hexagonal AgAlO2(10-10) with a tetragonal Mo2N(001) overlayer | ML-r²SCAN+rVV10 with HSE06 band edges (remark: this method failed a lab check) | Schottky barrier to the conduction band: 0.73 eV